ML-r2SCAN predicts that K2MgAs(SH)S3 [P-1] has a mean energy of the longitudinal polar phonons of 28 meV. ML-r2SCAN predicts that monoclinic Rb2CO3 [P21/c] has a mean energy of the longitudinal polar phonons of 31 meV. ML-r2SCAN predicts that orthorhombic RbBe(NH)(NH2) [Pnma] has a mean energy of the longitudinal polar phonons of 36 meV. ML-r2SCAN predicts that AgTa(PO4)2 [C2/m] has a mean energy of the longitudinal polar phonons of 64 meV. ML-r2SCAN gives monoclinic Sn2TiO(SO3)2ClF [P21] a mean energy of the longitudinal polar phonons of 42 meV. ML-r2SCAN predicts that tetragonal NiAl2S4 [P4122] has a mean energy of the longitudinal polar phonons of 51 meV. ML-r2SCAN gives orthorhombic BaBrF5 [Immm] a mean energy of the longitudinal polar phonons of 35 meV. ML-r2SCAN gives tetragonal ZnGa2GeAs4 [I-42m] a mean energy of the longitudinal polar phonons of 33 meV.